Estimated by a model fitted to DFT

- cubic HfRu(100)/cubic lead telluride (100): ML-estimated r²SCAN+rVV10 (remark: this method failed a lab check: work of separation) work of separation 2.49 J/m²
- Pm-3m YZn(111) on Fm-3m HgPo(100): ML-estimated r²SCAN+rVV10 work of separation 2.75 J/m²
- I-42d AgAlSe2(110) on I4/mmm Ba2ZnN2(101): ML-estimated r²SCAN+rVV10 work of separation 0.53 J/m²
- cubic beryllium sulfide (110)/tetragonal Ga₂AsP(100) [zincblende (110)]: ML-estimated r²SCAN+rVV10 work of separation 0.22 J/m²
- Fm-3m ZrC(100) on Pnna GeAsSe(001): ML-estimated r²SCAN+rVV10 (remark: this method failed a lab check: work of separation) work of separation 0.5 J/m²
- tetragonal Hf₂Ge(112)/tetragonal Zr₂Ni(110): ML-estimated r²SCAN+rVV10 work of separation 4.21 J/m²
- hexagonal boron nitride (0001)/trigonal MgAl₂C₂(101̄1): ML-estimated r²SCAN+rVV10 work of separation 0.36 J/m²
- I-42d CuInSe2(103) on Pm-3m BaSnO3(110): ML-estimated r²SCAN+rVV10 work of separation 0.97 J/m²